formula & symmetry & method & remark & result \\
\hline
non-crystalline PPbTiOx (P:Pb:Ti = 54:34:12) & - & ML-r2SCAN+rVV10 & a learned potential made the glass & energy of formation ΔE_f -2.3 eV per atom \\
trigonal tin disulfide (0001)/trigonal BaMg2P2(0001) interface & - & ML-r2SCAN+rVV10 with HSE06 band edges & - & band offset VBM(SnS2) − VBM(BaMg2P2) -1.7 eV \\
Ca in Ni at 700 K & - & ML-r2SCAN & - & intergranular segregation free energy -1.6 eV \\
Ba2NiH6 & Cmce & ML-r2SCAN & - & valence-band hole effective mass 0.9 m_e \\